| Crystal | Symmetry | Method | Highest phonon frequency [cm-1] |
|---|---|---|---|
| TiGa$_2$O$_5$ | Cmc2$_1$, no. 36 | ML-DFT-r2SCAN | 892 |
| TlBiTe2 | R-3m | ML-r2SCAN+rVV10 | 131 |
| calcium pyrosulfate | P$\bar{1}$, no. 2 | ML-DFT-r2SCAN | 1361 |
| Al$_2$SrAs$_2$O$_7$ | R32, no. 155 | ML-DFT-r2SCAN | 1020 |
| MgSr$_2$SiS$_5$ | I$\bar{4}$, no. 82 | ML-r2SCAN+rVV10 | 587 |
| Rb2GaFeTe4 | C2/c | ML-r2SCAN+rVV10 | 255 |
| Ta$_3$HfC$_4$ | Pm$\bar{3}$m, no. 221 | ML-DFT-r2SCAN | 699 |
| Cu$_2$MgY$_2$ | P4/mbm, no. 127 | ML-DFT-r2SCAN | 221 |
| cobalt tellurite | R$\bar{3}$, no. 148 | ML-r2SCAN+U | 742 |
| AgKSe$_4$ | P2$_1$2$_1$2$_1$, no. 19 | ML-r2SCAN+rVV10 | 249 |
| CuAgBa$_4$O$_6$ | Cmcm, no. 63 | ML-DFT-r2SCAN | 618 |
| Al$_2$SeS$_4$ | I4/m, no. 87 | ML-DFT-r2SCAN | 538 |
| Fe$_2$Sr$_3$O$_5$ | Immm, no. 71 | ML-DFT-r2SCAN | 637 |
| SnGeMo2O10 | P1 | ML-r2SCAN+U | 1002 |
| cubic CrKRb$_2$F$_6$ | - | ML-r2SCAN+rVV10 | 601 |
| AlB$_5$O$_{10}$H$_2$ | C2, no. 5 | ML-DFT-r2SCAN | 3170 |
| potassium copper phosphate | Cmce, no. 64 | ML-DFT-r2SCAN | 1170 |
| FeH$_2$Sb$_2$O$_7$ | P2$_1$/c, no. 14 | ML-r2SCAN+U | 3208 |
| K2Mn3V2O8(TiO3) | P63/m | ML-r2SCAN+U | 964 |
| BaAgAuSb2 | P4/nmm | ML-DFT-r2SCAN | 163 |
| Y2Ag2In | P4/mbm | ML-DFT-r2SCAN | 174 |
| K6Ba3CdCo2O12 | P4/mmm | ML-r2SCAN+rVV10 | 762 |
| GaKH$_4$P$_4$O$_{14}$ | C2/m, no. 12 | ML-r2SCAN+U+rVV10 | 3186 |
| Hf$_2$CoSrO$_6$ | C2/c, no. 15 | ML-r2SCAN+U | 759 |
| Ti7GeSe16 | P4/n | ML-r2SCAN+rVV10 | 332 |
| PbCu$_2$O$_4$ | Pbam, no. 55 | ML-DFT-r2SCAN | 601 |
| ScLa$_3$O$_6$ | Cmc2$_1$, no. 36 | ML-DFT-r2SCAN | 650 |
| C$_9$H$_6$O$_4$ | P2$_1$/c, no. 14 | ML-DFT-r2SCAN | 3258 |
| VCrSr$_2$O$_6$ | Fm$\bar{3}$m, no. 225 | ML-r2SCAN+U | 813 |
| CaMg$_3$Hf$_4$O$_{12}$ | R32, no. 155 | ML-DFT-r2SCAN | 781 |
| Pt$_5$Ti$_2$ | P4/mbm, no. 127 | ML-DFT-r2SCAN | 281 |
| AgTeS$_2$ | Pmn2$_1$, no. 31 | ML-r2SCAN+rVV10 | 369 |